Machine-learning estimates for possibly hypothetical materials (not calculations):

Crystal & Space group & Functional & Remark & Estimated band gap [eV] \\
\hline
Ca8 O40 Ru1 Ti15 & P1, No. 1 & ML-HSE & - & 2.52 \\
Cl6 Mn1 Tl2 & R-3, No. 148 & ML-HSE & - & 1.60 \\
Ba1 Cs1 Se4 V1 & P21/m, No. 11 & ML-HSE & - & 1.99 \\
Cs1 Ga9 K2 & I-4m2, No. 119 & ML-HSE & - & 0.49 \\
As4 Mg2 Ni1 Ru3 & P-4m2, No. 115 & ML-HSE & - & 0.00 \\
Br7 Cl9 Pt4 & Immm, No. 71 & ML-HSE & - & 1.84 \\
K1 Nb3 O8 & P-3m1, No. 164 & ML-HSE & - & 4.20 \\
Br1 In1 S1 & Pmmn, No. 59 & ML-HSE06+D3 & - & 2.59 \\
C10H12FeCr6O2PdSe4 & P-1 & ML-HSE & - & 1.31 \\
Cl6 Ge1 Hf1 & P-31c, No. 163 & ML-evGW0 & - & 5.67 \\
Bi1 K1 O6 Sr1 Te1 & Pc, No. 7 & ML-HSE & - & 3.01 \\
Cs2 Na3 Si1 Te9 Y3 & Pnnm, No. 58 & ML-G0W0 with spin-orbit coupling & - & 1.86 \\
S1 Si1 & Cmcm, No. 63 & ML-HSE & - & 0.45 \\
K3 Mn5 Mo2 O16 & Pna21, No. 33 & ML-GW (G0W0@HSE06) & - & 3.14 \\
Au1 Lu1 O4 Sr2 & P4/mmm, No. 123 & ML-HSE & - & 3.55 \\
SmHfAu2O2F13 & P21 & ML-HSE & 4f levels left out & 3.71 \\
Sr3La2AgRuN4 & P21/c & ML-HSE & - & 0.00 \\
CsHg2F8 & Immm & ML-HSE & - & 0.00 \\
Ga11 Li5 Sb6 Se12 Si1 & P1, No. 1 & ML-HSE & - & 1.80 \\
C4 K2 N4 Ni1 & P21/c, No. 14 & ML-HSE & - & 4.98 \\
Bi1 Hf2 Nd1 O7 & Cc, No. 9 & ML-HSE & 4f levels left out & 4.86 \\
S1 Sc2 Ta2 Ti1 & P4/nmm, No. 129 & ML-HSE & - & 0.00 \\
Ag1 Na3 Nb4 O12 & Im-3, No. 204 & ML-HSE & - & 2.73 \\
Y2Bi3TeAs2O12 & P-1 & ML-GW (G0W0@r2SCAN) & - & 1.87 \\